Within ML-r²SCAN, N5 Sc1 Si3 [#63] is found to have a density of 3.35 g/cm³.